Estimates for ideal, clean interfaces

* Pmmn Cu3Al(100) on Pmc21 ScAlN2(010) [wurtzite (10-10)]: surrogate r2SCAN+rVV10 (remark: this method failed a lab check: work of separation) ideal work of separation 2.21 J m⁻²
* hexagonal GaN(10-10) covered by WSi₂(101): surrogate r2SCAN+rVV10 (remark: this method failed a lab check: work of separation) ideal work of separation 2.26 J m⁻²
* A15 W(100) covered by YCu₅(10-10): surrogate r2SCAN+rVV10 ideal work of separation 3.88 J m⁻²
* ErMg(111) covered by PrB₆(111): surrogate r2SCAN+rVV10 ideal work of separation 2.34 J m⁻²
* Zn(0001) covered by LaCu₂(10-11): surrogate r2SCAN+rVV10 ideal work of separation 1.95 J m⁻²
* CdAs₂O₆(10-10) covered by Ca₃PN(100): surrogate r2SCAN+rVV10 ideal work of separation 2.42 J m⁻²
* Hf₂Si(211) covered by ZrTe₂(0001): surrogate r2SCAN+rVV10 ideal work of separation 1.21 J m⁻²
* SrCaGe(100) covered by ZrC(100): surrogate r2SCAN+rVV10 (remark: this method failed a lab check: work of separation) ideal work of separation 0.93 J m⁻²
* P-6m2 MoP(0001) on Pm-3m KMgF3(100): surrogate r2SCAN+rVV10 (remark: this method failed a lab check: work of separation) ideal work of separation 1.12 J m⁻²
* VIr₃(100) covered by PtIn₂(110): surrogate r2SCAN+rVV10 ideal work of separation 3.64 J m⁻²
* monazite-structured LaPO₄(010)–Mo(110) interface: surrogate r2SCAN+rVV10 (remark: this method failed a lab check: a work of adhesion's change between two substrates) ideal work of separation 1.02 J m⁻²
* Fd-3m LaRh2(110) on C2221 Y3TaO7(100): surrogate r2SCAN+rVV10 (remark: this method failed a lab check: work of separation) ideal work of separation 2.38 J m⁻²